# Predictions of a model fitted to DFT for materials that may not exist (not first-principles results)

We ran ML-DFT-r2SCAN on rhombohedral Ti5Mo3 (R-3m, No. 166) and found that its resistivity ρ at 300 K is 71 micro-ohm cm.
We ran ML-DFT-r2SCAN on cubic MgTi6TaN8 (Fm-3m, No. 225) and found that its resistivity ρ at 300 K is 26 micro-ohm cm.
When hexagonal PrZnIn (P-62m, No. 189) is calculated with ML-DFT-r2SCAN, the resistivity ρ at 300 K is 58 micro-ohm cm.
We ran ML-DFT-PBEsol on orthorhombic TaNb2Co2 (Fmm2, No. 42) and found that its resistivity ρ at 300 K is 60 micro-ohm cm.
We ran ML-DFT-r2SCAN on Ca3Zn8In4Pd10 (P-42m) and found that its resistivity ρ at 300 K is 19 micro-ohm cm.
When CaB4 (P4/mbm) is calculated with ML-DFT-r2SCAN, the resistivity ρ at 300 K is 26 micro-ohm cm.
When monoclinic Sc6Te2S (C2/m, No. 12) is calculated with ML-DFT-r2SCAN, the resistivity ρ at 300 K is 78 micro-ohm cm.
When rhombohedral Y8PSe4S3 (R-3m, No. 166) is calculated with ML-DFT-r2SCAN, the resistivity ρ at 300 K is 45 micro-ohm cm.
When tetragonal NdRh2Sn2 (I4/mmm, No. 139) is calculated with ML-DFT-r2SCAN, the resistivity ρ at 300 K is 29 micro-ohm cm.
We ran ML-DFT-r2SCAN on MoTe3 (Cmcm) and found that its resistivity ρ at 300 K is 89 micro-ohm cm.
We ran ML-DFT-r2SCAN on cubic InPtAl2 (Fm-3m, No. 225) and found that its resistivity ρ at 300 K is 12 micro-ohm cm.
We ran ML-DFT-r2SCAN on tetragonal Ti2CrPt9 (P4/mmm, No. 123) and found that its resistivity ρ at 300 K is 26 micro-ohm cm.